Machine-learning estimates, not calculations

According to surrogate r2SCAN+rVV10, P21/c LaTaO4(001) on F-43m GaSb(110) has a W_sep of 0.45 J/m2.

At the surrogate r2SCAN+rVV10 level, a film of Ni₃Sn₄(001) on CrB₄(100) shows a W_sep of 3.51 J/m2.

At the surrogate r2SCAN+rVV10 level, a film of Nb₃B₄(001) on CoSn₂(100) shows a W_sep of 2.93 J/m2.

At the surrogate r2SCAN+rVV10 level, Fd-3m LaRu2(110) on P2/c InTaO4(110) (remark: this method failed a lab check: work of separation) shows a W_sep of 2.65 J/m2.

At the surrogate r2SCAN+rVV10 level, a film of Pd₃Sn(111) on Rb₂P₃(001) (remark: this method failed a lab check: work of separation) shows a W_sep of 0.57 J/m2.

According to surrogate r2SCAN+rVV10, a film of Pt₃Si(111̄) on ThNi₂(101̄0) has a W_sep of 3.97 J/m2.

According to surrogate r2SCAN+rVV10, a film of Nb₃Ge(100) on SiO₂(001) [P4₁2₁2] (remark: this method failed a lab check: work of separation) has a W_sep of 3.47 J/m2.

According to surrogate r2SCAN+rVV10, a film of cubic TaN(100) on NbIr₃(100) has a W_sep of 4.45 J/m2.

According to surrogate r2SCAN+rVV10, a film of NaHoS₂(101̄1) on Si(110) has a W_sep of 1.06 J/m2.

At the surrogate r2SCAN+rVV10 level, a film of NbO(100) on LaSe(100) shows a W_sep of 2.49 J/m2.

According to surrogate r2SCAN+rVV10, a film of BPO₄(100) on Mg₂Ge(110) has a W_sep of 1 J/m2.

According to surrogate r2SCAN+rVV10, a film of NdHg(110) on TaIr₃(111) has a W_sep of 3.16 J/m2.